formula  symmetry  system  method  VBM depth below vacuum [eV]
NaPbB5O9  P21/c  (10-2) surface, from the bulk band edges  ML-HSE06 hybrid DFT  7.56
tetragonal ZnGa2S4 (110)  I-4  from the bulk band edges  ML-HSE06 hybrid DFT  7.59
Sr4FeSbO8  Cmmm  (151) surface, from the bulk band edges  ML-HSE06 hybrid DFT  4.50
tetragonal In4As3P (100)  P41  from the bulk band edges  ML-HSE06 hybrid DFT  5.31
tetragonal Be3YN3 (211)  P4/mmm  from the bulk band edges  ML-r2SCAN meta-GGA  3.93
monoclinic Sr2Sn(PO4)2 (20-1)  C2/m  from the bulk band edges  ML-r2SCAN meta-GGA  5.52
Mg4ZnSe4S  C2  (20-3) surface, from the bulk band edges  ML-HSE06 hybrid DFT  6.82
trigonal Sc2TeO6 (10-10)  P321  from the bulk band edges  ML-r2SCAN meta-GGA  7.98
orthorhombic AgMgVO4 (011)  Pnma  from the bulk band edges  ML-HSE06 hybrid DFT  7.21
monoclinic Mn2FeO3 (001)  C2/m  from the bulk band edges  ML-r2SCAN+U  3.99
orthorhombic FrIn3Ga2F12 (210)  Pnma  from the bulk band edges  ML-r2SCAN+rVV10  6.15
BaBeO2  Cmcm  (010) surface, from the bulk band edges  ML-HSE06 hybrid DFT  5.12
ZnP2  Pna21  (100) surface, from the bulk band edges  ML-r2SCAN meta-GGA  5.01
monoclinic FrBiO2 (310)  C2/c  from the bulk band edges  ML-r2SCAN meta-GGA  4.13
PbThV2O8  I-4m2  (103) surface, from the bulk band edges  ML-r2SCAN meta-GGA  6.96
triclinic Gd2MnBi7O17 (001)  P-1  from the bulk band edges  ML-r2SCAN meta-GGA  4.97
monoclinic Li2MnCr2Se6 (111)  C2/c  from the bulk band edges  ML-r2SCAN meta-GGA  5.24
monoclinic La2CoF8 (001)  C2/m  from the bulk band edges  ML-r2SCAN+U  6.74
cubic AgPF6 (111)  Fm-3m  from the bulk band edges  ML-HSE06 hybrid DFT  8.79
LaSc3N4  P2/c  (10-1) surface, from the bulk band edges  ML-r2SCAN meta-GGA  3.08
monoclinic K3LaAs2S8 (110)  C2/c  from the bulk band edges  ML-r2SCAN+rVV10  5.82
monoclinic Sr2ZnCoO4 (11-3)  P21/c  from the bulk band edges  ML-r2SCAN+U  4.38
monoclinic ZnRh2SnO6 (111)  C2/m  from the bulk band edges  ML-HSE06 hybrid DFT  6.41
orthorhombic CaTa2O6 (010)  Pnma  from the bulk band edges  ML-r2SCAN meta-GGA  7.02